Source of all values: a machine-learned model estimating the named method's output, not calculations or measurements. Some random noise has been added.

Result for Sb(0001) on ZnO(10-10) (wurtzite structure) with S at 1.50 monolayer coverage between them (remark: this method failed a lab check: a work of adhesion's change between two substrates), ML-r2SCAN+rVV10 level, work of adhesion (energy per area to part the interface into relaxed surfaces, leaving the impurity where the energy is lower): about 0.6 J/m2.
Using ML-r2SCAN, we find that the interfacial work of separation (both surfaces relaxed, impurity retained by the one that binds it more strongly) for an overlayer of Ag(001) on ZrO2(100) (polar orthorhombic hafnia structure) with a sheet density of 3.9e14 Si atoms per cm² at the buried interface (remark: not checked against measurements) is 0.71 J/m².
Next is interstitial Ti added to the B3V complex in Ge, where ML-HSE06 puts the attachment energy (one extra neutral interstitial joining a neutral cluster, positive if bound) at 4.4 eV.
With the ML-HSE06 functional, the total binding energy for a single CGa3V defect in Ge (Fd-3m) (remark: all defects neutral) works out to about 1.80 eV.
Note on GeO2 (P3121) containing Cl at an interstitial site and one Hf atom in place of a host Ge atom as nearest neighbours: association energy (energy released on pairing, with all species neutral) with ML-HSE06 is about 1.1 eV.
As for the nearest-neighbour configuration of the Ga monovacancy and the Bi_Ga substitutional defect in crystalline InGaZnO4, with Ga and Zn ordered in rows, the pair stabilization energy (energy saved by combining two neutral defects into a neutral complex) with ML-HSE06 comes out at 4.01 eV.
We report the ML-HSE06 association energy (energy released on pairing, with all species neutral) for a defect pair in ZnO (P63mc) with a single Pt atom replacing Zn next to S on the O sublattice as 0.7 eV.
Note that the ML-r2SCAN+rVV10 work of adhesion (energy per area to part the interface into relaxed surfaces, leaving the impurity where the energy is lower) for Zn(0001) on HfSi(111) (FeB structure) with 5.2e14 atoms/cm² of S trapped beneath the film (remark: this method has passed no lab check, and failed one on pairs that react) is 0.91 J/m².
Question: For CuAl2-type W2B(101) covered first with Cl at a dose of 1.2e15 cm^-2 and then with Sr(111) (remark: this method has passed no lab check, and failed one on pairs that react), what is the relaxed adhesion energy (work per area to split the interface, minimized over which surface keeps the impurity) in ML-r2SCAN+rVV10? Answer: 1.35 J/m2.
With exchange and correlation described by ML-HSE06, the stepwise interstitial binding energy for one Fe atom in an interstitial position added to a vacant site bordered by three Zn in substitutional positions in Ge (Fd-3m) (remark: all defects neutral) is 2.0 eV.
At the ML-HSE06 level, the interstitial binding energy (relative to the existing neutral cluster and a distant neutral interstitial, positive if bound) for a single S interstitial added to the dopant-decorated vacancy BeV in germanium is 4.51 eV.
The table lists the ML-r2SCAN interface segregation energy for the PtZn (relaxed from COD 1522602)/SiGe(110) interface with a substitutional C atom (remark: an idealized interface) as -1.0 eV.
If you need the energy of segregation (dopant at the optimal interface site minus dopant in the semiconductor) for the Na interstitial at the plane of contact between Ca5Ge3 (relaxed from COD 1525750) and Si(001) (remark: an idealized interface), ML-r2SCAN gives -1.0 eV.
Property: dopant segregation energy (best interface site relative to the semiconductor interior, negative if the interface is preferred); system: a single W interstitial at the interface of Si(001) with an overlayer of amorphous Mg0.8Al0.2O1.1 (remark: an idealized interface; a learned potential made the glass); ML-r2SCAN value: about 0.2 eV.
The ML-r2SCAN work of separation (relaxed, with the impurity staying on whichever surface gives the lower energy) for the Cu(111)-on-N-ended TaN(10-12) (tungsten carbide structure) interface carrying 7.8 Cl atoms per square nanometre (remark: not checked against measurements) is 0.1 J/m2.
The solute segregation energy (energy with the dopant at its preferred interface site less that with it in the semiconductor) that ML-r2SCAN assigns to interstitial Co at the interface between WGe2 (MoSi2 type) and Ge(111) (remark: an idealized interface) is -1.95 eV.
If ML-HSE06 is used for a single PB2V defect in Si, the resulting total complex binding energy (summed formation energies of the neutral constituents minus that of the neutral cluster) is 3.1 eV.
System: an extra Li atom between lattice sites located at the Si(001)/Cu2As boundary (remark: an idealized interface); functional: ML-r2SCAN; dopant segregation energy: -1.06 eV.
